Calculated results with some random noise added

approximate HSE06 predicts that the aluminum–phosphorus complex (AlSi–PSi) in sinoite (Si₂N₂O) has a complex binding energy (Fermi energy at mid-gap, energy cost of separating the pair) of 1.02 eV.

approximate HSE06 gives the zirconium–zirconium complex (ZrSc–ZrSc) in cubic Sc₂O₃ a complex binding energy (Fermi energy at mid-gap, energy cost of separating the pair) of -0.1 eV.

approximate HSE06 predicts that the nitrogen–yttrium complex (NO–YLa) in hexagonal La₂O₃ (remark: the host may rearrange around N_O–Y_La(+3); the host may rearrange around N_O(+3); N_O(+3) may not be converged) has a complex binding energy (N_O (q = +3) + Y_La (q = 0) ⇌ (N_O-Y_La) (q = +3), energy cost of separating the pair) of 0.96 eV.

approximate HSE06 predicts that O on As's site next to Si on As's site in zinc-blende GaAs (F-43m) has a complex binding energy (neutral pair from neutral constituents, energy cost of separating the pair) of 1.15 eV.